Pb(111) on NaTaO3(120) (orthorhombic perovskite structure) by ML-r²SCAN+rVV10 with HSE06 band edges -> n-type Schottky barrier -0.1 eV